tetragonal Ca (calcium) (space group I4/mmm), single molybdenum impurity atom / ML-DFT (r2SCAN) / solution energy referenced to the solute's elemental chemical potential 1.8 eV
cubic In3YN4 (space group P-43m) / ML-r2SCAN+rVV10 / formation energy per atom -0.5 eV per atom